Machine-learning estimates, not calculations

Compound  Functional  Ideal work of separation [J/m2]
P63/mmc Ti2InN(0001) on P63/mcm Hf5Al3N(0001)  surrogate r2SCAN+rVV10  4.4